Predictions of a model fitted to DFT for possibly hypothetical materials (not calculations)

When Te2ON2 (space group C2/m) is calculated with ML-r2SCANh, the predicted band gap is 2.35 eV.